In place of calculations or measurements, all entries below give a machine-learned model's estimate of what the named method would yield. Some random noise has been added.

If ML-r2SCAN+rVV10 is used for an interface holding 9.7 atoms/nm² of S between Pt(111) and PtCoO2(01-12) (delafossite structure) (remark: this method has passed no lab check, and failed one on pairs that react), the resulting relaxed work of adhesion is 1.2 J/m2.
When a film of Mo(110) on matlockite-type LaOCl(001) with S at 8.3 atoms per nm² at the interface (remark: not checked against measurements) is treated with ML-r2SCAN, the relaxed work of separation (impurity left on the energetically preferred surface) is 0.0 J/m2.
The association energy (energy released on pairing, with all species neutral) that ML-HSE06 assigns to the nearest-neighbour configuration of a substitutional Cd atom and the Al_Ge substitutional defect in Ge (Fd-3m) is about 0.5 eV.
In the ML-r2SCAN description of Mn at an interstitial site at the interface between ZrGe2 (C49) and Si(001) (remark: an idealized interface), the segregation energy (final minus initial energy as the dopant leaves the semiconductor interior for the best interface site) is -1.9 eV.
Question: For Zr substituting for Y in the first coordination shell of substitutional Cu on the Y site in bixbyite Y2O3, what is the neutral-state binding energy in ML-HSE06? Answer: 3.9 eV.
This section concerns one S atom in place of a host Si atom at the buried interface of PtSn4-covered Si(110) (remark: an idealized interface), whose interface segregation energy (referenced to the dopant inside the semiconductor, negative if the best interface site attracts it) in ML-r2SCAN is -2.5 eV.
Going by ML-HSE06, the cumulative binding energy for a dopant-vacancy complex of composition SbTe2V in silicon (remark: all defects neutral) should be 7.4 eV.
For Cr(110) in contact with rock salt-type NbN(110) across an interface containing H at 3.1 atoms per nm² (remark: this method has passed no lab check, and failed one on pairs that react), the ML-r2SCAN+rVV10 relaxed separation work is about 3.3 J/m2.
In ML-r2SCAN, the segregation energy associated with substitutional Bi on the Si site at the plane of contact between Gd5Si3 (relaxed from COD 1533596) and Si(111) (remark: an idealized interface) is -2.09 eV.
We consider a vacant site bordered by two Te in substitutional positions in germanium with a single Ti interstitial attached (remark: all defects neutral), for which the ML-HSE06 interstitial trapping energy is about 2.0 eV.
ML-r2SCAN dopant segregation energy (positive if the dopant prefers the semiconductor interior to every interface site) for interstitial B located at the Si(111)/Er (hcp) boundary (remark: an idealized interface): -3.84 eV.
We consider a complex of interstitial Zr and H occupying one N site at nearest-neighbour separation in Si3N4 (P63/m) (remark: all defects neutral), for which the ML-HSE06 defect-defect binding energy is 2.5 eV.
In this work, the bulk-to-interface segregation energy for one C atom in place of a host Si atom placed at the CaBi2 (relaxed from COD 7226121)-on-Si(001) interface (remark: an idealized interface) at the ML-r2SCAN level is -0.7 eV.
